None of the values below was calculated or measured; each is a machine-learned estimate of what the named method would yield. Some random noise has been added.

The ML-predicted r²SCAN value of the minimum segregation energy (interface minus semiconductor interior, at the most favourable site) for Sb substituting for Si at the Lu/Si(111) interface (remark: an idealized interface) is -1.6 eV.
ML-predicted r²SCAN puts the bulk-to-interface transfer energy (dopant energy at the best interface site minus that in the semiconductor) for the FeB$_4$ (relaxed from COD 1512396)/Si(110) interface with one Li atom in an interstitial position (remark: an idealized interface) at -0.6 eV.
For a substitutional Mg atom at the interface of ZrB$_{12}$ on Si(110) (remark: an idealized interface), the interface segregation energy (lowest-energy interface site minus semiconductor bulk site) expected from ML-predicted r²SCAN is about -2.1 eV.
If ML-predicted r²SCAN is used for B at a site normally held by Si at the interface that Si(001) forms with Tl (remark: an idealized interface), the resulting interfacial segregation energy (energy at the preferred interface site, taking the semiconductor interior as zero) is about -0.4 eV.
The ML-predicted r²SCAN segregation energy for the Eu/SiGe(001) heterointerface hosting In on a host lattice site (remark: an idealized interface) is -1.0 eV.
